## Mn2TeS (I-42d, tetragonal), neutral vacant Mn site, at the Mn-rich extreme
ML-r2SCAN+rVV10 results
formation energy: 2.62 eV